Values estimated by a neural network for materials that may not exist (not first-principles results)

ML-r2SCAN+rVV10 run on glassy Ni63Si37 (2.421 g/cm3) (remark: a learned potential made the glass) finished: energy of formation from the elements = -0.26 eV atom⁻¹